Rough figures, taken from calculations and perturbed at random

Compound	Symmetry	System	Method	Remark	Result
wurtzite AlN	-	Ti at a site normally held by Al in the first coordination shell of one H atom in an interstitial position	approximate HSE06	-	binding energy associated with Ti_Al(+1) + H_i(+1) → Ti_Al–H_i(+2) -0.49 eV
β-Si3N4	-	C on the N site paired with a vacancy on the N site	approximate HSE06	-	stabilization energy of the pair in C_N(-1) + v_N(-1) → C_N–v_N(-2) -0.31 eV
monoclinic HfO2	P21/c	La_Hf-S_O pair	approximate HSE06	the host may rearrange around La_Hf–S_O(+7); La_Hf–S_O(+7) may not be converged; the host may rearrange around La_Hf(+1); the host may rearrange around S_O(+6); S_O(+6) may not be converged; a level of La_Hf–S_O may be missing	charge-conserving binding energy for La_Hf(+1) + S_O(+6) → La_Hf–S_O(+7) 1.22 eV
α-Al2O3	-	zirconium atom occupying an aluminum site beside calcium replacing an aluminum atom	approximate HSE06	-	binding energy for E_F pinned at the conduction band's bottom -0.16 eV
alpha-quartz SiO2	P3221	Mg-on-Si substitution paired with the O monovacancy at nearest-neighbour distance	approximate HSE06	the host may rearrange around Mg_Si–v_O(+2); a lower state of Mg_Si–v_O(+2) may be missing; Mg_Si–v_O(+2) may not be converged; the host may rearrange around Mg_Si(+1); a lower state of Mg_Si(+1) may be missing	binding energy (Fermi level at the valence band's top) 1.46 eV
bixbyite In2O3	-	substitutional Mg on the In site as a nearest neighbour of substitutional Mg on the In site	approximate HSE06	-	Fermi-level-dependent binding energy at mid-gap 0.45 eV
wurtzite GaN	P63mc	P on N's site next to interstitial Be	approximate HSE06	the host may rearrange around P_N–Be_i(0)	binding energy with the Fermi level at the conduction band's bottom 0.56 eV
cubic BN	-	O on N's site next to a vacancy of N	approximate HSE06	O_N–v_N can rearrange into a lower defect; v_N can rearrange into a lower defect	binding energy at E_F = the conduction band's bottom 1.85 eV
4H-SiC	-	substitutional Be on the Si site adjacent to substitutional vanadium on the Si site	approximate DFT-HSE06	-	pair binding energy for Be_Si⁻ + vanadium_Si⁰ -> (Be_Si–vanadium_Si)⁻ (positive means attraction) 1.06 eV
zinc-blende ZnSe	F-43m	nearest-neighbour configuration of H at an interstitial site and the V_Se defect	approximate HSE06	-	binding energy (attraction positive) for v_Se(0) + H_i(-1) → v_Se–H_i(-1) 1.59 eV
hexagonal La2O3	-	one Sr atom in place of a host La atom as a nearest neighbour of the Y_La substitutional defect	approximate HSE06	-	binding energy (positive if they attract) (between neutral defects) -0.03 eV
monoclinic ZrO2	-	Cl_O-O_i complex	approximate HSE06	Cl_O–O_i(0) has rearranged away from the named sites	charge-neutral pair binding energy 2.02 eV
hafnon (HfSiO4)	-	nearest-neighbor pair of the oxygen vacancy and a Si_Hf substitution	approximate HSE06	some electrons of v_O(-3) may be the host's own	binding energy for E_F pinned at the conduction band's bottom -1.25 eV
zinc-blende InP	F-43m	complex of N occupying one P site and a single In vacancy at nearest-neighbour separation	approximate HSE06	N_P–v_In(+1) can rearrange into a lower defect; the host may rearrange around N_P–v_In(+1); N_P–v_In can rearrange into a lower defect; v_In(0) can rearrange into a lower defect; the host may rearrange around v_In(0); v_In can rearrange into a lower defect	fixed-charge binding energy for N_P(0) + v_In(0) + h⁺ → N_P–v_In(+1) 1.11 eV
HfZrO4	Pc	Al on Hf's site next to Sr on Hf's site, an ordered alloy	approximate HSE06	-	association energy for Al_Hf(-1) + Sr_Hf(-2) → Al_Hf–Sr_Hf(-3) 0.26 eV
zinc-blende GaP	-	Mg substituting for Ga in the first coordination shell of a vacancy on the Ga sublattice	approximate HSE06	Mg_Ga–v_Ga can rearrange into a lower defect; v_Ga can rearrange into a lower defect	defect-pair binding energy for Mg_Ga(-1) + v_Ga(-3) → Mg_Ga–v_Ga(-4) -0.75 eV
silicon	-	first-neighbour pair formed by a single P atom replacing Si and C at an interstitial site	approximate HSE06	-	binding energy (positive if they attract) (Fermi level at the valence band's top) -0.02 eV
SiGe, ordered as zinc blende (the real alloy is random)	-	B at a site normally held by Si immediately neighbouring As on the Si sublattice	approximate HSE06	As_Si–B_Si(0) can rearrange into a lower defect; B_Si(-1) can rearrange into a lower defect	E_B (neutral) 1.55 eV
zincite (ZnO)	-	nearest-neighbor pair of substitutional In on the Zn sublattice and F replacing an O atom	approximate HSE06	-	binding energy (Fermi level at mid-gap) -0.67 eV
ZrSiO4	I41/amd	nearest-neighbor pair of substitutional N on the O sublattice and La substituting for Zr	approximate HSE06	-	binding energy of the -2 complex -0.53 eV
monoclinic Ga2O3	-	N_O-N_O pair	approximate HSE06	-	defect-pair binding energy for N_O(+1) + N_O(+2) → N_O–N_O(+3) 3.16 eV
Cu2O	Pn-3m	vacancy of Cu next to interstitial H	approximate HSE06	-	Fermi-level-dependent binding energy at mid-gap 2.27 eV
α-CaF2	-	Na_Ca-O_F pair	approximate HSE06	the host may rearrange around O_F(+2)	binding energy (positive if they attract) (Fermi level at the host's own trapped hole's level) 0.92 eV